Estimates for ideal, clean interfaces

## monoclinic BaO2H2(001) covered by cubic Ge(111)
ML-predicted r2SCAN+rVV10 results
work of separation: 0.8 J/m²

## Tl(0001)/TiSi2(010) (C54 structure)
ML-predicted r2SCAN+rVV10 results
remark: this method has passed no lab check, and failed one on pairs that react
work of separation: 1.2 J/m²

## hexagonal Ti2AlN(10-10) covered by tetragonal HfH2(101)
ML-predicted r2SCAN+rVV10 results
work of separation: 1.5 J/m²

## I41/amd Mo2N(001) on Pm-3m RuAl(110)
ML-predicted r2SCAN+rVV10 results
work of separation: 3.9 J/m²

## cubic MgAu(100) covered by orthorhombic Co2Si(100)
ML-predicted r2SCAN+rVV10 results
work of separation: 3.3 J/m²

## cubic Li3Sb(100) covered by tetragonal Ba2ZrO4(001)
ML-predicted r2SCAN+rVV10 results
work of separation: 1.1 J/m²

## Ca(001)/HfSi2(111) (C49 structure)
ML-predicted r2SCAN+rVV10 results
remark: this method has passed no lab check, and failed one on pairs that react
work of separation: 2.3 J/m²

## Ag(111) on InTaO4(−111) (wolframite structure)
ML-predicted r2SCAN+rVV10 results
remark: this method failed a lab check: a work of adhesion's change between two substrates
work of separation: 0.8 J/m²

## I4/mcm Ta2Ni(110) on C2/m SrBi2O4(100)
ML-predicted r2SCAN+rVV10 results
remark: this method failed a lab check: work of separation
work of separation: 2.5 J/m²

## orthorhombic SiB3(010) covered by cubic HoAs(100)
ML-predicted r2SCAN+rVV10 results
remark: this method failed a lab check: work of separation
work of separation: 1.7 J/m²

## I-42d CdSnAs2(101) on R-3m CuInO2(01-12)
ML-predicted r2SCAN+rVV10 results
work of separation: 0.7 J/m²

## tetragonal Co2B(211) covered by cubic ThN(100)
ML-predicted r2SCAN+rVV10 results
work of separation: 3.3 J/m²

## orthorhombic TiGe2(111) covered by tetragonal NbAs(001)
ML-predicted r2SCAN+rVV10 results
work of separation: 3.4 J/m²

## orthorhombic CaZrO3(100) covered by rhombohedral CuCrO2(1-102)
ML-predicted r2SCAN+rVV10 results
work of separation: 1.2 J/m²

## orthorhombic Nb5B6(010) covered by cubic CoSi2(110)
ML-predicted r2SCAN+rVV10 results
work of separation: 4.3 J/m²

## P-6m2 WN(10-10) on P63/mmc BaNiO3(10-10)
ML-predicted r2SCAN+rVV10 results
remark: this method failed a lab check: work of separation
work of separation: 0.5 J/m²

## cubic Au(110) covered by tetragonal Sn(101)
ML-predicted r2SCAN+rVV10 results
work of separation: 1.9 J/m²

## In(101)/Ti-ended PbTiO3(100) (tetragonal perovskite structure)
ML-predicted r2SCAN+rVV10 results
remark: this method failed a lab check: a work of adhesion's change between two substrates
work of separation: 0.6 J/m²

## tetragonal Ba2TiSi2O8(100) covered by cubic CoSi2(111)
ML-predicted r2SCAN+rVV10 results
remark: this method failed a lab check: work of separation
work of separation: 1 J/m²

## cubic Mg2Sn(110) covered by trigonal BeF2(10-11)
ML-predicted r2SCAN+rVV10 results
work of separation: 0.8 J/m²

## cubic MgO(100) covered by orthorhombic LaYO3(001)
ML-predicted r2SCAN+rVV10 results
work of separation: 0.9 J/m²

## HfO2(001) [Pbca] covered by tetragonal W5Si3(100)
ML-predicted r2SCAN+rVV10 results
remark: this method failed a lab check: work of separation
work of separation: 1.7 J/m²

## cubic NaCl(100) covered by orthorhombic CaZrO3(001)
ML-predicted r2SCAN+rVV10 results
work of separation: 0.5 J/m²

## Zn(0001) on YAlO3(010) (orthorhombic perovskite structure)
ML-predicted r2SCAN+rVV10 results
remark: this method failed a lab check: a work of adhesion's change between two substrates
work of separation: 1.3 J/m²

## hexagonal MoSe2(0001) covered by cubic RuAl(111)
ML-predicted r2SCAN+rVV10 results
remark: this method failed a lab check: work of separation
work of separation: 1.4 J/m²

## Pm-3m ScF3(110) on F-43m ThNiSn(110)
ML-predicted r2SCAN+rVV10 results
work of separation: 1.1 J/m²

## tetragonal CuAu(101) covered by tetragonal TiAlN2(110) [rock salt (100)]
ML-predicted r2SCAN+rVV10 results
work of separation: 1.8 J/m²

## monoclinic GdTaO4(001) covered by hexagonal Tl(10-10)
ML-predicted r2SCAN+rVV10 results
remark: this method failed a lab check: work of separation
work of separation: 0.5 J/m²

## Pnma SrNbO3(101) on Fm-3m Ca(110)
ML-predicted r2SCAN+rVV10 results
work of separation: 1.8 J/m²

## orthorhombic PdSi(111) covered by cubic NbC(100)
ML-predicted r2SCAN+rVV10 results
work of separation: 1.7 J/m²

## monoclinic YNbO4(010) covered by rhombohedral Cr2O3(01-12)
ML-predicted r2SCAN+rVV10 results
work of separation: 1.8 J/m²

## cubic NbC(100) covered by tetragonal Hf2Si(001)
ML-predicted r2SCAN+rVV10 results
work of separation: 3.9 J/m²